Ca2Hg2Ti3GeO12 (P21/c) by ML-DD-r2SCANH with spin-orbit coupling -> predicted band gap 3.77 eV